Learned estimates of DFT results for materials that may not exist (not first-principles results)

ML-r2SCAN+rVV10 predicts that the (001) face of In$_{31}$NbTe$_{16}$S$_{32}$ (Cm) has a surface energy of 0.47 J/m2.

ML-r2SCAN+rVV10 with HSE06 band edges predicts that a La atom occupying a Hg lattice site ($\mathrm{La_{Hg}}$) in ordered Mg$_{0.5}$Hg$_{0.5}$Se (P$\bar{4}$m2) (at the chemical potential limit most favorable to the defect) (remark: further charges may be stable) has a formation energy with Fermi level in mid gap of 1.02 eV.

ML-r2SCAN predicts that Zn4TeSe2O (I-42m) has a static dielectric constant of 11.5.

ML-HSE06 gives a Mg atom occupying a Cu lattice site ($\mathrm{Mg_{Cu}}$) in LiCuCO$_{3}$ (P2$_{1}$/c) (remark: further charges may be stable) a transition level above valence band (+1/0) of 1.96 eV.

ML-r2SCAN+rVV10 with HSE06 band edges predicts that the MgAl$_{2}$O$_{4}$ (100) [Fd$\bar{3}$m]/Sr$_{2}$In$_{2}$O$_{5}$ (100) [Ima2] interface has a valence offset (film less substrate) of -2.40 eV.

ML-r2SCAN with HSE06's shift gives amorphous La68N19Hf13 oxide (remark: a learned potential made the glass; this method failed a lab check) an estimated Tauc gap of 4.12 eV.

an ML model of a dielectric-dependent hybrid + SOC gives the interface of β-(In$_{x}$Ga$_{1-x}$)$_{2}$O$_{3}$ (x = 0.125) with β-(Al$_{x}$In$_{1-x}$)$_{2}$O$_{3}$ (x = 0.75) on a ($\bar{2}$01) β-Al$_{1.5}$Ga$_{0.5}$O$_{3}$ substrate (remark: this method failed a lab check) a hole barrier from the first layer into the second of 0.18 eV.

ML-HSE06 gives Cd$_{2}$NpH$_{6}$ (P4$_{2}$/mnm) an estimated band gap of 0.28 eV.

ML-r2SCAN predicts that amorphous Si72Zr28 oxide (remark: a learned potential made the glass) has a static dielectric constant of 6.49.

ML-HSE06 predicts that CaFe$_{4}$Mo$_{5}$O$_{20}$ (Cc) has an estimated band gap of 1.94 eV.

ML-r2SCAN predicts that Ca$_{4}$Sc$_{2}$CuNiO$_{8}$ (P$\bar{1}$) (temperature: 300) has a mean lattice thermal conductivity with one isotope of each element at 300 K by the Boltzmann equation in r2SCAN of 4.0 W/(m K).

ML-r2SCAN gives the (101) face of Sr$_{2}$Sc$_{2}$Te$_{5}$ (Pnma) an ionization potential of 4.70 eV.